Values estimated by a neural network (not first-principles results).

Calculations on amorphous Sb69Mg14Sr10Al7 oxynitride with 20% N with ML-r2SCAN with HSE06's shift (remark: a learned potential made the glass; this method failed a lab check) yield a predicted Tauc gap energy E_T of 3.17 eV. Calculations on cesium lithium tungstate (#4) with ML-r2SCAN+U yield a predicted band-gap energy of 5.44 eV. With ML-r2SCAN, we obtain for a (130)-oriented BaMnSi surface (#63) a H adsorption energy (r2SCAN) of -0.49 eV. With ML-r2SCAN, we obtain for amorphous (Al2O3)0.45(Y2O3)0.32(La2O3)0.23 (remark: a learned potential made the glass) a formation energy E_f of -3.45 eV atom⁻¹. With ML-HSE06+SOC, we obtain for the interface of ZnSe with AlAsP (P fraction 0.4375), (110) orientation, at the in-plane lattice constant of InP (remark: this method failed a lab check) a VBM of ZnSe relative to AlAs0.5625P0.4375 of -0.39 eV. Calculations on a (111)-oriented O7TiV2 surface (#61) (from the bulk band edges) with ML-HSE06 yield an ionization potential of 9.75 eV. With ML-r2SCAN, from the Fermi surface, we obtain for CaLi5Zn (#160) a ⟨ħω_p⟩ of 5.10 eV. Calculations on Li3NbO4(110) [I-43m]/Zr2InN(0001) [P63/mmc] with ML-r2SCAN+rVV10 (remark: this method failed a lab check) yield a separation work of 1.99 J/m². Calculations on amorphous (TiO2)0.844(Bi2O3)0.156 with ML-r2SCAN+rVV10 (remark: a learned potential made the glass) yield a mass density ρ_m of 5.56 g/cm^3. With ML-HSE06+SOC, we obtain for the interface of AlPSb (Sb fraction 0.1875) with Si, (110) orientation, at the in-plane lattice constant of GaAs (remark: this method failed a lab check) a VBM of AlP0.8125Sb0.1875 relative to Si of -0.36 eV. With ML-r2SCAN, we obtain for MgNb on amorphous ZrO2 (remark: a learned potential made the glass; this method failed a lab check) an effective gate work function φ_m,eff of 3.54 eV. With ML-r2SCAN, we obtain for Na2Ca(SeO4)2·2H2O (#2) an ion-clamped dielectric constant of 2.56. With ML-r2SCAN, we obtain for NbV6W5 (#5) a predicted band-gap energy of 0.00 eV. With ML-r2SCAN+rVV10, we obtain for amorphous In26Se24Te50 (remark: a learned potential made the glass) a mass density ρ_m of 5.62 g/cm^3. With ML-r2SCAN, we obtain for a Cu3Be gate electrode on ZrO2 (remark: a learned potential made the glass; this method failed a lab check) an effective gate work function φ_m,eff of 3.99 eV. With ML-r2SCAN+rVV10, we obtain for P4/nmm Ta2Se(001) on Fm-3m Pb(111) (remark: this method failed a lab check) a separation work of 0.55 J/m². Calculations on ordered Lu2Mg0.75Cd0.25S4 (#2) with ML-r2SCAN yield a r2SCAN electronic dielectric constant of 5.56. With ML-r2SCAN, we obtain for F7LuMn (#11) a m_h* of 16.1 mₑ. Calculations on Cu2SeY4Zn (#99) with ML-HSE06 yield a predicted band-gap energy of 0.00 eV. Calculations on Sb2SrY (#123) with ML-r2SCAN yield a predicted band-gap energy of 0.00 eV. Calculations on the (001) surface of LaZrIr2Zn (I-4m2) with ML-r2SCAN yield a work function of 2.95 eV. With ML-r2SCAN, we obtain for MgNiSi10W12 (#129) a heat of formation of -0.19 eV atom⁻¹. Calculations on VFeSb(100) [F-43m]/ThOS(001) [P4/nmm] with ML-r2SCAN+rVV10 (remark: this method failed a lab check) yield a separation work of 1.54 J/m². With ML-r2SCAN+rVV10, we obtain for the TiN(100)–WSe2 monolayer interface a work of separation without relaxation of 0.64 J/m².